# Neural-network predictions for possibly hypothetical materials (not first-principles results)

When monoclinic ordered Cs₀.₅Rb₁.₅PaCl₇ [Cc, monoclinic] is calculated with ML-r²SCAN and r²SCAN+rVV10, the total (electronic + ionic) dielectric constant is 6.49. We ran ML-DFT-r2SCAN on CsH [Fm-3m] and found that its total (electronic + ionic) dielectric constant is 9.5. When S2ZnAsP [Pmmn] is calculated with ML-r²SCAN and r²SCAN+rVV10, the total (electronic + ionic) dielectric constant is 8.6. When Na3LiMn2Si2O8 [P-1] is calculated with ML-r²SCAN+U and HSE06, the total (electronic + ionic) dielectric constant is 7.4. When LiCaYAl7N9 [P1] is calculated with ML-DFT-r2SCAN, the total (electronic + ionic) dielectric constant is 11.2. We ran ML-DFT-r2SCAN on monoclinic potassium lanthanum tetraphosphate [P2₁, monoclinic] and found that its total (electronic + ionic) dielectric constant is 6.9. When orthorhombic Sn₃Y₂Pb₃S₁₂ [Pmc2₁, orthorhombic] is calculated with ML-DFT-r2SCAN, the total (electronic + ionic) dielectric constant is 33.7. We ran ML-r²SCAN+U and HSE06 on orthorhombic AlCoBeO₄ [Pnma, orthorhombic] and found that its total (electronic + ionic) dielectric constant is 8.4. When triclinic YTeS₂ [P1, triclinic] is calculated with ML-r²SCAN and r²SCAN+rVV10, the total (electronic + ionic) dielectric constant is 17.6. We ran ML-r²SCAN+rVV10 on triclinic KNa₂Ge₂Te₅W [P-1, triclinic] and found that its total (electronic + ionic) dielectric constant is 14.1. We ran ML-r²SCAN+U and HSE06 on orthorhombic MnMg₄SiTeO₁₀ [Ccce, orthorhombic] and found that its total (electronic + ionic) dielectric constant is 9.3. When trigonal Nb₂Cd₄O₉ [P-3c1, trigonal] is calculated with ML-r²SCAN+U and PBEsol+U, the total (electronic + ionic) dielectric constant is 18.4.